Rough figures, taken from calculations and perturbed at random

{"compound": "alpha-Al2O3", "space_group": "R-3c", "system": "La–La defect pair (La_Al–La_Al)", "method": "approximate HSE06", "acceptor ionization energy (0/1-) [eV]": 8.05}
{"compound": "polar orthorhombic HfO2", "space_group": "Pca21", "system": "N–Ti defect pair (N_O–Ti_Hf)", "method": "approximate HSE06", "transition level ε(1-/2-) measured from the VBM [eV]": 4.32}
{"compound": "alpha-quartz SiO2", "space_group": "P3221", "system": "Zr–vacancy defect pair (Zr_Si–V_Si)", "method": "approximate HSE06", "remark": "Zr_Si–v_Si(-2) can rearrange into a lower defect; Zr_Si–v_Si(-2) may not be converged; Zr_Si–v_Si can rearrange into a lower defect", "transition level ε(1-/2-) measured from the VBM [eV]": 6}
{"compound": "diamond cubic Si", "system": "Si self-interstitial", "method": "approximate HSE06", "acceptor ionization energy (0/1-) [eV]": 1.39}
{"compound": "wurtzite AlN", "space_group": "P63mc", "system": "B–N defect pair (B_Al–N_i)", "method": "approximate HSE06", "remark": "the host may rearrange around B_Al–N_i(-3); B_Al–N_i(-3) may not be converged", "transition level ε(1-/3-) measured from the VBM [eV]": 4.65}
{"compound": "C", "space_group": "Fd-3m", "system": "interstitial H atom", "method": "approximate HSE06", "acceptor ionization energy (0/1-) [eV]": 4.38}